1. Ba2YInS5 [Cmc2_1], at 300 K: ML-r2SCAN+rVV10 isotopically pure lattice thermal conductivity 2.3 W/(m K)